ML estimates for real and hypothetical materials.

Calculations on the (012) surface of CeCoSi (Pmm2, #25) with an ML model of the study of adsorption in HSE06 (starting from r²SCAN's structures) yield a H adsorption energy (HSE06) of -0.95 eV.
With ML-r²SCAN, we obtain for the (01-12) surface of AgSn2(PO4)3 (R-3c) (from the bulk band edges) an IP of 7.87 eV.